Values estimated by a neural network for possibly hypothetical materials (not simulated directly):

V2CoGe (P21/m) by ML-r²SCAN → P(E_F) -1 %
Re3Ni5SbIr12Rh3 (P-3m1) by ML-r²SCAN → P(E_F) -8 %